Values estimated by a neural network for materials that may not exist (not calculations):

With ML-r2SCAN, we obtain for Fe3Pt on diamond(001) an interface energy of 4.54 J/m2.
Calculations on monoclinic Cs₂SmYBeS₅ [C2/c] with ML-r²SCAN+rVV10 (remark: without LO-TO splitting) yield an ω_max(Γ) of 524 1/cm.